Estimated by a model fitted to DFT

molybdenite (MoS2) [P63/mmc], Se on S's site next to interstitial Co
functional: ML-estimated HSE06
binding energy at E_F = mid-gap: -0.06 eV